To the reader: each result here is what a machine-learned model estimates the named functional would give, not a calculation or measurement. Some random noise has been added.

The ML-r2SCAN prediction for the work of adhesion (energy per area to part the interface into relaxed surfaces, leaving the impurity where the energy is lower) of Rh(001) on AlF3(10-10) (rhombohedral trifluoride structure) with H at 7.5 atoms per nm² where the two meet (remark: not checked against measurements) is 0.10 J/m2.
If ML-r2SCAN is used for the Hf3Si2/Si(001) heterointerface hosting one Zr atom in an interstitial position (remark: an idealized interface), the resulting segregation energy per dopant atom is about -2.40 eV.
Evaluating the work of adhesion (energy per area to part the interface into relaxed surfaces, leaving the impurity where the energy is lower) for the Sn(100)/β-YF3-type YF3(010) junction incorporating B at a coverage of 1.25 ML (remark: not checked against measurements) with ML-r2SCAN gives about 0.20 J/m2.
[ML-HSE06] The binding energy (cost of moving the two defects far apart, all species neutral) for a pair of adjacent defects in germanium comprising the Fe_i defect and the V_Ge defect is about 3.28 eV.
If ML-HSE06 is used for the defect formed when a vacancy on the Mo sublattice captures an extra O atom on the monolayer in monolayer MoSe2, the resulting neutral binding energy (referenced to the two isolated neutral defects, positive if pairing is favoured) is 1.5 eV.
Density functional theory with ML-r2SCAN+rVV10 puts the relaxed work of separation (impurity left on the energetically preferred surface) for the Ir(111)/Ru-ended caesium chloride-type RuSi(111) boundary decorated with 1.1e15 atoms/cm² of Al (remark: this method has passed no lab check, and failed one on pairs that react) at 4.3 J/m².
The stepwise interstitial binding energy obtained with ML-HSE06 for the complex formed when an interstitial Fe atom joins a cluster of four P substituted next to a vacancy in Si (remark: all defects neutral) is 2.3 eV.
For a complex of substitutional Ni on the La site and interstitial Ta at nearest-neighbour separation in La2O3 (remark: all defects neutral), the defect-defect binding energy at the ML-HSE06 level of theory is about 5.2 eV.
Here the pair dissociation energy (energy needed to split the neutral pair into isolated neutral defects) for the Ru_B substitutional defect next to a single Br atom replacing N in BN (P63/mmc) is given by ML-HSE06 as 5.18 eV.
Property: pair stabilization energy (energy saved by combining two neutral defects into a neutral complex); system: As occupying one Mo site with a single Ta adatom as its nearest neighbour in monolayer MoS2; ML-HSE06 value: about 3.19 eV.
Estimated pairwise binding energy for an interstitial C atom paired with an interstitial S atom at nearest-neighbour distance in cubic BN (remark: all defects neutral) (ML-HSE06): about 4.9 eV.
The ML-r2SCAN solute segregation energy (energy with the dopant at its preferred interface site less that with it in the semiconductor) for one S atom in an interstitial position at the plane of contact between Hf5Ge3 (Mn5Si3 type) and Si(111) (remark: an idealized interface) is -2.8 eV.
Evaluating the interface segregation energy for H at an interstitial site at the junction of Pd2Ge and Si(111) (remark: an idealized interface) with ML-r2SCAN gives -0.5 eV.
Our ML-HSE06 estimate of the total vacancy-dopant binding energy for a monovacancy with one N and three As substituted in its first shell in Si (Fd-3m) (remark: all defects neutral) is 7.7 eV.
